ML estimates for known or invented materials

Compound  Space group  Method  Remark  Result
Au3Mo/amorphous Al2O3 interface  -  ML-r2SCAN meta-GGA  a learned potential made the glass  unrelaxed interfacial separation energy per unit area 0.70 J/m^2
TiTlB2O6  P63/m  ML-r2SCAN meta-GGA  -  electron band mass 1.80 m_0